Neural-network predictions (not first-principles results).

Q: What does ML-r2SCAN and r2SCAN+rVV10 give for orthorhombic Tl2Cd2(SO4)3?
A: The total (electronic + ionic) dielectric constant is 12.

Task: estimate the ML-r2SCAN+rVV10 result for HfVAt6 (P-31m) (temperature: 300).
Answer: isotope-pure κph at T = 300 K, averaged over directions (BTE, r2SCAN) 1.3 W/m-K

Task: estimate the ML-r²SCAN result for PdPt3Ga4 (R3).
Answer: heat of formation -0.7 eV/atom

Q: What does ML-r²SCAN give for amorphous SiO2/HfO2 with a mixed-oxide dipole layer (75% Tc, 25% Sc) (remark: a learned potential made the glass; this method failed a lab check; the HfO2 is largely crystalline)?
A: The threshold voltage shift is -0.19 V.